Values estimated by a neural network for materials that may not exist

ML-r²SCAN shifted to the HSE06 gap run on triclinic Co2Zn3Li2K2H16 in P-1, No. 2 finished: ideal solar cell efficiency η (thickness L = 0.5 μm, direct absorption) = 0 %
ML-DFT (r2SCAN) run on Pd2PtBi in P-1 finished: ρ = 15 g/cc
ML-DFT (r2SCAN) run on orthorhombic Sn6PtBa2 in Pmm2, No. 25 finished: plasmonic quality factor −ε_1/ε_2 at 633 nm = 0.2
ML-DFT (r2SCAN) run on Os2Ge3 in Pbcn, at 300 K finished: κ_L at 100 nm grain size = 2.1 W/(m·K)
ML-DFT (r2SCAN) run on cubic MgPtPdTi in F-43m, No. 216 finished: R(650 nm) = 51 %
ML-r²SCAN+rVV10 run on BaNiSb3 in Pbcm finished: ratio of absorption cross-section to particle volume for a small sphere suspended in water at wavelengths of 700 to 1350 nm = 5.3 μm²/μm³
ML-DFT (r2SCAN) run on tetragonal ZrKCs2SF5 in I4mm, No. 107 finished: magnetic moment per atom = 0.00 μB/atom
ML-DFT (r2SCAN) run on cubic Pd15BiSn4La7 in Im-3m, No. 229 finished: R(550 nm) = 46 %
ML-r²SCAN+rVV10 shifted to the HSE06 gap run on orthorhombic CsN3H8 in C2221, No. 20 finished: direct absorption onset at α = 10 μm⁻¹ = 5.6 eV
ML-DFT (r2SCAN) run on La2Ni16In in R3m finished: imaginary dielectric function ε_2 (interband only) at 0.75 eV = 62
ML-r²SCAN+rVV10 run on CuAu(101) on MgAl2O4(001) (spinel structure) (remark: this method failed a lab check) finished: min(W_sep, 2γ_metal) = 0.7 J/m^2
ML-r²SCAN+rVV10 run on trigonal ordered Zn0.8Cd0.2Se in P3m1, No. 156 finished: highest zone-centre LO frequency = 252 cm^-1